# Predictions of a model fitted to DFT (not simulated directly)

Q: What does ML-r2SCAN give for K2UPb3F14 in I4/mmm, No. 139?
A: The splitting of the top two valence bands is 0.097 eV.

Q: What does ML-HSE06+D3 give for Zn5Se3S2 in F-43m, No. 216?
A: The density ρ is 5.00 g/cm3.

Q: What does ML-r2SCAN give for Hf3Cu4Sn4 in I-4m2?
A: The λ at the reflectance dip is 450 nm.

Task: estimate the ML-r²SCAN with HSE06 band edges result for the V_{In} defect in In4C2SeS in I-4, No. 82 (in the growth environment that most promotes this defect) (remark: further charges may be stable).
Answer: energy of formation for net charge +2 with the electron chemical potential at the VBM 2.78 eV